- Y$_{2}$Al$_{3}$In$_{3}$O$_{6}$(221) surface (Pm$\bar{3}$m): ML-r²SCAN surface energy 0.75 J/m^2
- Na$_{2}$Tl$_{2}$MnO$_{6}$(001) surface (C2/m): ML-r²SCAN surface energy 0.62 J/m^2
- RbHoSe$_{2}$(10$\bar{1}$4) surface (R$\bar{3}$m): ML-r2SCAN+rVV10 surface energy 0.46 J/m^2
- CaSn2N3 (P-3m1), (01-18) surface: ML-r²SCAN surface energy 0.68 J/m^2
- Si$_{3}$Sb$_{4}$O$_{12}$(100) surface (I$\bar{4}$3d): ML-r²SCAN surface energy 0.95 J/m^2
- Sr$_{2}$RuAl(311) surface (Fm$\bar{3}$m): ML-r²SCAN surface energy 0.46 J/m^2
- Pd$_{5}$SbSn(112) surface (P4/mmm): ML-r²SCAN surface energy 1.09 J/m^2
- BaBi2SnS6 (C2/c), (31-1) surface: ML-r2SCAN+rVV10 surface energy 0.43 J/m^2
- VS$_{3}$(20$\bar{1}$) surface (P2$_{1}$/m): ML-r²SCAN surface energy 0.15 J/m^2
- ZnGeP$_{2}$(101) surface (I$\bar{4}$2d): ML-r2SCAN+rVV10 surface energy 1.11 J/m^2
- KSn3As3 (Pnma), (100) surface: ML-r²SCAN surface energy 0.27 J/m^2
- ScTcO (P4/nmm), (110) surface: ML-r²SCAN surface energy 1.54 J/m^2
- Mo(10$\bar{1}$0) surface (P6$_{3}$/mmc): ML-r²SCAN surface energy 3.10 J/m^2
- Cs6InAlP4 (P21/m), (10-2) surface: ML-r²SCAN surface energy 0.19 J/m^2
- Ti$_{12}$In$_{3}$Pd$_{50}$Au$_{4}$(10$\bar{1}$0) surface (P6$_{3}$/mcm): ML-r²SCAN surface energy 1.69 J/m^2
- Ac$_{3}$O$_{3}$(BiO$_{3}$) (Cmc2$_{1}$), (100) surface plane: ML-r²SCAN surface energy 0.59 J/m^2